# Learned estimates of DFT results (not first-principles results)

Calculations on amorphous As89Al11 oxide with ML-DFT-r2SCAN (remark: a learned potential made the glass) yield an estimated gap with tail states of 3.3 eV. With ML-DFT-HSE06, we obtain for amorphous La45Al34As21 oxide (remark: a learned potential made the glass) an estimated gap with tail states of 5.2 eV. With ML-DFT-HSE06, we obtain for glassy Ga₂₃Si₈Te₅₆Se₁₃ (at.%) (remark: a learned potential made the glass) an estimated gap without tail states of 1.6 eV. With ML-DFT-r2SCAN, we obtain for glassy Si₀.₇₅Y₀.₁₃Sc₀.₁₂O₁.₂₁N₀.₄₅ (remark: a learned potential made the glass) an estimated gap with tail states of 3.5 eV. Calculations on glassy Ge₃As₄Sb₅Te₈₈ (at.%) with ML-DFT-HSE06 (remark: a learned potential made the glass) yield an estimated gap without tail states of 1.1 eV. Calculations on amorphous Si82Mg14Y4 oxide with ML-DFT-HSE06 (remark: a learned potential made the glass) yield an estimated gap with tail states of 5.8 eV. With ML-r2SCAN+D3, we obtain for glassy Ga₁₀As₇Se₈₃ (at.%) (remark: a learned potential made the glass) an estimated gap without tail states of 1.4 eV. Calculations on glassy Ga₁₄Se₈₆ (at.%) with ML-r2SCAN+D3 (remark: a learned potential made the glass) yield an estimated gap without tail states of 1.3 eV.